The (20-1) surface of KRb3Ca4Te4Pt4 [P21/m] was studied in ML-r²SCAN, where its ionization energy equals 2.73 eV.

The (40-3) face of monoclinic In2HfF6 [#12] was studied in ML-r2SCAN+rVV10, where its ionization energy equals 5.68 eV.

The (010) face of monoclinic BeSiB2N4 [#7] was studied in ML-r²SCAN, where its ionization energy equals 6.22 eV.

Within ML-r2SCAN+rVV10, the (110) face of monoclinic potassium trifluoromethoxide [#14] is found to have an ionization energy of 7.62 eV.

The (20-1) face of monoclinic Sr3Mg7Ge14As14P2 [#8] was studied in ML-r²SCAN, where its ionization energy equals 4.31 eV.

Within ML-r2SCAN+rVV10, the (010) face of orthorhombic caesium ruthenate [#62] is found to have an ionization energy of 3.84 eV.

The (001) face of triclinic KCa3Al4AsRhSe7 [#2] was studied in ML-r2SCAN+rVV10, where its ionization energy equals 3.50 eV.

Within ML-r2SCAN+U+rVV10, the (001) face of triclinic Cu4O4N [#2] is found to have an ionization energy of 5.18 eV.

Within ML-r2SCAN+rVV10, the (001) face of orthorhombic LaAsS [#62] is found to have an ionization energy of 5.38 eV.

Within ML-r²SCAN, the (100) surface of Ga2Sn2O7 [I4/m] is found to have an ionization energy of 7.51 eV.

Within ML-r²SCAN, the (001) face of monoclinic CdI2Cl [#5] is found to have an ionization energy of 6.51 eV.

The (100) face of monoclinic Cs6ZnGeAs4 [#11] was studied in ML-r²SCAN, where its ionization energy equals 1.90 eV.